(100) MgSiO₃ surface in C2/c / an ML model of the study of adsorption in HSE06 (starting from r²SCAN's structures) / hydrogen adsorption energy calculated with the HSE06 hybrid functional: 1.72 eV